Machine-learning estimates for real and hypothetical materials.

BeAl4ZnSe8 (space group P1), Be on Se's site
functional: ML-HSE06
remark: further charges may be stable
transition level above valence band (+1/0): 1.8 eV

RhPSe (space group P3_221, trigonal), Rh self-interstitial
functional: ML-r2SCAN+rVV10 with HSE06 band edges
remark: further charges may be stable
transition level above valence band (+1/0): 0.8 eV

EuSnF7 (space group P2_1/c, monoclinic), vanadium substituting for Sn
functional: ML-HSE06
remark: further charges may be stable
transition level above valence band (+1/0): 1.9 eV

Zr2TiS6 (space group C2/m, monoclinic), Ti self-interstitial
functional: ML-r2SCAN+rVV10 with HSE06 band edges
remark: further charges may be stable
transition level above valence band (+1/0): 1.2 eV

V2O3(SeO4)2 (space group C2/c), Mn on V's site
functional: ML-HSE06
remark: further charges may be stable
transition level above valence band (+1/0): 0.9 eV

Sr4SbPO (space group I4mm), Sm on Sr's site
functional: ML-HSE06
remark: further charges may be stable; 4f levels left out
transition level above valence band (+1/0): 1.8 eV

LaSiBO5 (space group P3_1, trigonal), C substituting for O
functional: ML-DD-RSH-CAM
remark: further charges may be stable
transition level above valence band (+1/0): 4.0 eV

SrCd3TiN4 (space group Cm, monoclinic), missing N atom
functional: ML-r2SCAN with HSE06 band edges
remark: further charges may be stable
transition level above valence band (+1/0): 1.7 eV

CdSiSbP (space group Cc, monoclinic), missing P atom
functional: ML-r2SCAN with HSE06 band edges
remark: further charges may be stable
transition level above valence band (+1/0): 0.4 eV

Na3MnRh2S6 (space group C2/m, monoclinic), missing Rh atom
functional: ML-DD-RSH-CAM
remark: further charges may be stable
transition level above valence band (+1/0): 0.6 eV

BaMgGe (space group Pnma), La on Ba's site
functional: ML-HSE06
remark: further charges may be stable
transition level above valence band (+1/0): 0.2 eV

BaZnAsF (space group P4/nmm, tetragonal), H at an interstitial site
functional: ML-HSE06
remark: further charges may be stable
transition level above valence band (+1/0): 1.0 eV

barium triselenide (space group P-42_1m, tetragonal), Br substituting for Se
functional: ML-HSE06
remark: further charges may be stable
transition level above valence band (+1/0): 0.8 eV

MgHgSe2 (space group P3m1, trigonal), Se self-interstitial
functional: ML-HSE06
remark: further charges may be stable
transition level above valence band (+1/0): 0.4 eV

K3Al2As3 (space group P2_1/m, monoclinic), Si substituting for Al
functional: ML-r2SCAN+rVV10 with HSE06 band edges
remark: further charges may be stable
transition level above valence band (+1/0): 1.6 eV

Hf2ON2 (space group P1), C on N's site
functional: ML-HSE06
remark: further charges may be stable
transition level above valence band (+1/0): 0.8 eV

Cs4Mg3H10 (space group Cmce, orthorhombic), Fe substituting for Mg
functional: ML-r2SCAN with HSE06 band edges
remark: further charges may be stable
transition level above valence band (+1/0): 2.3 eV

Ca2Bi2PtO7 (space group P3_221, trigonal), missing O atom
functional: ML-r2SCAN with HSE06 band edges
remark: further charges may be stable
transition level above valence band (+1/0): 1.2 eV

Ga7BN8 (space group Cm, monoclinic), Si substituting for Ga
functional: ML-r2SCAN with HSE06 band edges
remark: further charges may be stable
transition level above valence band (+1/0): 3.4 eV

Ca4Sb2O (space group I4/mmm), C on O's site
functional: ML-r2SCAN+rVV10 with HSE06 band edges
remark: further charges may be stable
transition level above valence band (+1/0): 0.1 eV

BaBi2O6 (space group P-31m, trigonal), K substituting for Ba
functional: ML-r2SCAN with HSE06 band edges
remark: further charges may be stable
transition level above valence band (+1/0): 0.9 eV

red copper oxide (space group Pn-3m, cubic), Mg substituting for Cu
functional: ML-HSE06
remark: further charges may be stable
transition level above valence band (+1/0): 1.7 eV

ordered inverse spinel magnesium gallium oxide (space group P4_122, tetragonal), Al substituting for Mg
functional: ML-r2SCAN with HSE06 band edges
remark: further charges may be stable
transition level above valence band (+1/0): 4.8 eV

cadmium(II) selenide (space group F-43m, cubic), antisite Cd on the Se sublattice
functional: ML-HSE06
remark: further charges may be stable
transition level above valence band (+1/0): 1.4 eV